Estimated by a model fitted to DFT

1. monoclinic HfO2 (P21/c), nearest-neighbor pair of Nb at a Hf site and substitutional In on the Hf sublattice: ML-estimated HSE06 binding energy (positive if they attract) (Fermi level at the host's own trapped hole's level) -0.12 eV
2. corundum (Al2O3), Si occupying one Al site directly beside Se on the O sublattice: ML-HSE06 energy released by the reaction Se_O(0) + Si_Al(-2) → Se_O–Si_Al(-2) 1.12 eV
3. germanium, Ga on Ge's site next to interstitial Co: ML-predicted HSE06 binding energy evaluated at mid-gap 0.42 eV
4. zinc-blende SiGe, extra Li atom between lattice sites adjacent to a single P atom replacing Ge, an ordered alloy: ML-predicted HSE06 energy released by the reaction P_Ge(+1) + Li_i(+1) + 2 e⁻ → P_Ge–Li_i(0) 0.18 eV